Estimated by a model fitted to DFT

1. β-gallium sesquioxide (space group #12), interstitial Br diffusion, 3+ charge state: ML-HSE06 migration barrier 0.78 eV
2. zinc-blende indium monophosphide (space group #216), interstitial Ni diffusion, neutral charge state: ML-r²SCAN migration barrier 0.69 eV